Machine-learning estimates, not calculations

When TaSe3(001) [P21/m]/AuSn4(110) [Ccce] is calculated with estimated r2SCAN+rVV10, the separation work is 0.6 J m-2.

We ran estimated r2SCAN+rVV10 on LaNi2(111) [Fd-3m]/TiS2(0001) [P-3m1] (remark: this method failed a lab check: work of separation) and found that its separation work is 1.7 J m-2.

We ran estimated r2SCAN+rVV10 on Ta2AlC(0001) [P63/mmc]/CuAu3(110) [Pm-3m] and found that its separation work is 4.1 J m-2.

When Fddd TiGe2(010) on Pm-3m Pd3Sn(111) is calculated with estimated r2SCAN+rVV10, the separation work is 2.6 J m-2.